Read every value below as a machine-learned estimate of what the stated method would give, not as a calculation or measurement. Some random noise has been added.

ML-estimated r2SCAN predicts the segregation energy for Ge at a site normally held by Si at the boundary between Si(111) and a film of YTe (remark: an idealized interface) to be -0.5 eV.
Within the ML-estimated r2SCAN approximation, the segregation energy per dopant atom for the Se_Ge substitutional defect at the interface that Ge(110) forms with NbGe2 (remark: an idealized interface) takes the value -2.67 eV.
Modelling H at an interstitial site at the interface of Si(001) with an overlayer of Co (remark: an idealized interface) with ML-estimated r2SCAN, one finds that the bulk-to-interface transfer energy (dopant energy at the best interface site minus that in the semiconductor) is -0.99 eV.
Within ML-estimated r2SCAN, the bulk-to-interface segregation energy for the Ag interstitial at the interface that SiGe(001) forms with La (remark: an idealized interface) comes to about -2.8 eV.
The solute segregation energy (energy with the dopant at its preferred interface site less that with it in the semiconductor) that ML-estimated r2SCAN assigns to In substituting for Ge sitting between the IrSn (relaxed from COD 1522618) film and the Ge(001) surface (remark: an idealized interface) is -0.92 eV.
System: a single Li interstitial where CoSi meets Ge(111) (remark: an idealized interface); functional: ML-estimated r2SCAN; segregation energy (best interface site versus semiconductor bulk, negative values favour pile-up): -0.1 eV.
Our ML-estimated r2SCAN estimate of the energy of segregation (dopant at the optimal interface site minus dopant in the semiconductor) for one Ru atom in an interstitial position where Gd3Si5 meets Ge(110) (remark: an idealized interface) is -4.82 eV.
If ML-estimated r2SCAN is used for interstitial Ni in the interfacial region of ErSi/Si(110) (remark: an idealized interface), the resulting segregation energy (dopant energy at the best interface site minus that inside the semiconductor) is -1.6 eV.
Property: segregation energy per atom (most stable interface position minus a position inside the semiconductor); system: the Mn_i defect placed at the ZrSi (FeB type)-on-Si(110) interface (remark: an idealized interface); ML-estimated r2SCAN value: about -2.8 eV.
Our ML-estimated r2SCAN estimate of the interface segregation energy for a single Pt interstitial at an interface site in the Sr5Ge3/Si(110) stack (remark: an idealized interface) is about -2.3 eV.
Within ML-estimated r2SCAN, the segregation energy per atom (most stable interface position minus a position inside the semiconductor) for an interstitial Li atom at the junction of Ga (α-gallium) and Si(111) (remark: an idealized interface) comes to -0.3 eV.
In the case of a single Cr interstitial at the Hf2Ni/Si(001) interface (remark: an idealized interface), the segregation energy from ML-estimated r2SCAN is about -3.11 eV.
Note that the ML-estimated r2SCAN interface segregation energy for an extra Ni atom between lattice sites at the interface of ErBi on Si(111) (remark: an idealized interface) is -1.64 eV.
Estimated interface segregation energy (lowest-energy interface site minus semiconductor bulk site) for the N_i defect at the ZrMo2/Si(111) interface (remark: an idealized interface) (ML-estimated r2SCAN): about -2.0 eV.
